Estimated by a model fitted to DFT

compound, theory, remark, work of separation [J/m²]
C15 YPt2(111)/rutile RuO2(101) interface, ML-predicted r2SCAN+rVV10, -, 3.9
cubic TiW(100) [bcc (100)]/cubic Ca3SnO(100) interface, ML-predicted r2SCAN+rVV10, this method failed a lab check: work of separation, 1.2
L12 HfIr3(110)/orthorhombic SrSnO3(001) interface, ML-predicted r2SCAN+rVV10, this method failed a lab check: work of separation, 2.8
MAX-phase Zr2InN(10-10)/hexagonal NbN(10-10) interface, ML-predicted r2SCAN+rVV10, -, 1.8
cubic PtSn2(111)/MoSi2-type OsAl2(110) interface, ML-predicted r2SCAN+rVV10, this method failed a lab check: work of separation, 2.2
P63/mmc La(0001) on Fm-3m Rb2Se(111), ML-predicted r2SCAN+rVV10, this method failed a lab check: work of separation, 0.4
cubic LuMg(110)/orthorhombic PtSi(101) interface, ML-predicted r2SCAN+rVV10, -, 3.5
CuPd(110) on Mo2B(101) (CuAl2 structure), ML-predicted r2SCAN+rVV10, "this method has passed no lab check, and failed one on pairs that react", 4.1
P-3m1 Sb2Te(0001) on C2/m NbSb2(001), ML-predicted r2SCAN+rVV10, -, 1.5
tetragonal CdSnAs2(110)/orthorhombic ScAlO3(100) interface, ML-predicted r2SCAN+rVV10, -, 0.6
tetragonal TiH2(112)/cubic CaO(100) interface, ML-predicted r2SCAN+rVV10, this method failed a lab check: work of separation, 0.9
R-3m Bi2GeTe4(0001) on P63/mmc SrCuAs(11-20), ML-predicted r2SCAN+rVV10, -, 0.6